Estimates from a network trained on simulations:

Compound; Symmetry; Theory; Result
La2PtH6; Cmce; ML-r²SCAN; high-frequency relative permittivity 11
Al32BiAs31; P-43m; ML-r²SCAN; r2SCAN high-frequency relative permittivity 8
BiGaSiO₅; C2/c; ML-r²SCAN; high-frequency relative permittivity 4.4
copper gold indium sulfide CuAuIn₂S₄; Fmm2; ML-HSE06; high-frequency relative permittivity 6.5
iron aluminum nitride FeAl₁₃N₁₄; P3; ML-r²SCAN; r2SCAN high-frequency relative permittivity 4.7
rubidium thallium copper selenide RbTl₃Cu₁₂Se₈; Pm; ML-r²SCAN; r2SCAN high-frequency relative permittivity 11
Sc₄Ga₄S₉O₃; R3c; ML-r2SCANh; high-frequency relative permittivity 5.6
BaSr₃In₂Ag₂O₈; P2₁/m; ML-r²SCAN; r2SCAN high-frequency relative permittivity 4.3
rubidium strontium uranium selenide Rb₃Sr₂USe₆; C2/m; ML-r2SCAN and r2SCAN+rVV10; high-frequency relative permittivity 4.6
cesium americium telluride Cs₃AmTe₃; R-3; ML-r²SCAN; r2SCAN high-frequency relative permittivity 5.1
CaMgGaPN4; P31; ML-r²SCAN; r2SCAN high-frequency relative permittivity 4.7
lithium gallium oxide LiGaO₂; I-42d; ML-r2SCAN and HSE06; high-frequency relative permittivity 3.0
Ba₂ZnO₂Br₂; C2/m; ML-HSEsol; high-frequency relative permittivity 3.4
Cs2KNbS4; P-3m1; ML-r²SCAN; r2SCAN high-frequency relative permittivity 3.5
Lu₆AgI₃Br₁₆; P-4b2; ML-r²SCAN; r2SCAN high-frequency relative permittivity 3.4
niobium vanadium sulfide NbVS₅; Cc; ML-r²SCAN; r2SCAN high-frequency relative permittivity 10